Task: estimate the ML-r²SCAN result for amorphous Si0.62Ta0.38OxNy (N/(N+O) = 0.4) (remark: a learned potential made the glass).
Answer: estimated gap with tail states 2.36 eV